# Values estimated by a neural network for materials that may not exist

* Na5TbW4O16 [I4_1/a]: ML-r²SCAN shifted to the HSE06 gap index of refraction for c-polarized light (589 nm) 1.86
* Ba3In3HfSe8 [R-3m]: ML-r²SCAN+rVV10 elastic constant C33 68 GPa